compound & symmetry & case & method & formation energy before geometry optimization [eV] \\
\hline
Fe$_4$YSi$_2$ & Pnnm & neutral Si vacancy defect, Si-rich conditions & ML-r²SCAN & 3.4 \\
NiMo$_4$V$_5$ & P4/mmm & neutral Ni vacancy defect, Ni-rich conditions & ML-r²SCAN & 2.3 \\
cubic perovskite MgKH$_3$ & - & neutral H vacancy defect, H-rich conditions & ML-r²SCAN & 1.7 \\
LaAuIn & Pmm2 & neutral La vacancy, La-rich & ML-r²SCAN & 3.3 \\
LiPr$_2$C$_2$N$_4$Br$_3$ & Pm & neutral N vacancy defect, N-rich conditions & ML-r²SCAN & 3.5 \\
CeLi$_8$Se$_6$ & R$\bar{3}$ & neutral Ce vacancy defect, Ce-rich conditions & ML-r2SCAN+rVV10 & 10 \\
Au$_2$PtSr$_8$ & C2/m & neutral Au vacancy defect, Au-rich conditions & ML-r²SCAN & 1.9 \\
MgZn3S4 & P-4m2 & neutral Mg vacancy, Mg-rich & ML-r2SCAN+rVV10 & 6 \\
Mg8Ag2Sn & C2/m & neutral Ag vacancy, Ag-rich & ML-r²SCAN & 1.0 \\
Al3In3Ga2Sb8 & P212121 & neutral Ga vacancy, Ga-rich & ML-r2SCAN+rVV10 & 2.9 \\
HfO3Te & Pnma & neutral Hf vacancy, Hf-rich & ML-r²SCAN & 15 \\
Sc$_8$ON$_2$ & C2/m & neutral Sc vacancy defect, Sc-rich conditions & ML-r²SCAN & 2.5 \\
Sr$_3$Ni$_2$B$_2$Fe$_3$ & I4/mmm & neutral Sr vacancy defect, Sr-rich conditions & ML-r²SCAN & 2.3 \\
In$_2$AsP & I$\bar{4}$2d & neutral P vacancy defect, P-rich conditions & ML-r²SCAN & 3.1 \\
Zr2NiW & P21/m & neutral Zr vacancy, Zr-rich & ML-r²SCAN & 3.8 \\
Ca2ErGaO5 & Ima2 & neutral Ca vacancy, Ca-rich & ML-r²SCAN & 10 \\
Cu$_8$Ho$_4$Eu$_3$Si$_8$O$_{30}$ & Pc & neutral O vacancy defect, O-rich conditions & ML-r²SCAN & 6 \\
Ga$_8$As$_7$P & F$\bar{4}$3m & neutral Ga vacancy defect, Ga-rich conditions & ML-r2SCAN+rVV10 & 4.2 \\
VSn$_2$O$_4$ & P4$_2$/mbc & neutral Sn vacancy defect, Sn-rich conditions & ML-r²SCAN & 3.7 \\
Hf2Si & Fddd & neutral Hf vacancy, Hf-rich & ML-r²SCAN & 4.3 \\
Pb$_4$Pd$_6$Co$_5$S$_{20}$ & Fd$\bar{3}$m & neutral Pd vacancy defect, Pd-rich conditions & ML-r²SCAN & 1.8 \\
RhSc & Pm$\bar{3}$m & neutral Rh vacancy defect, Rh-rich conditions & ML-r²SCAN & 2.6 \\
SnBa$_2$O$_4$ & Imma & neutral Ba vacancy defect, Ba-rich conditions & ML-r²SCAN & 10 \\
GaNbTe$_5$ & Cmcm & neutral Ga vacancy defect, Ga-rich conditions & ML-r2SCAN+rVV10 & 2.3 \\